Within ML-r2SCAN+rVV10 with HSE06 band edges, layered antiperovskite Na$_4$OI$_2$ (001) on top of monoclinic Ta$_2$O$_5$ (100) is found to have a ΔE$_v$ (film relative to the substrate) of 3.00 eV.
Within ML-r2SCAN+rVV10 with HSE06 band edges, rhombohedral RbLuS$_2$ (0001) on top of vacancy-ordered double perovskite Cs$_2$ZrCl$_6$ (110) is found to have a ΔE$_v$ (film relative to the substrate) of 4.24 eV.
F-43m GaAs(110) on P-1 HfZrO4(001) [baddeleyite (001)] was studied in ML-r2SCAN+rVV10 with HSE06 band edges, where its ΔE$_v$ (film relative to the substrate) equals 3.33 eV.
orthorhombic Ba$_2$ZnSb$_2$ (010) on top of tetragonal SnO (001) was studied in ML-r2SCAN+rVV10 with HSE06 band edges, where its ΔE$_v$ (film relative to the substrate) equals 0.39 eV.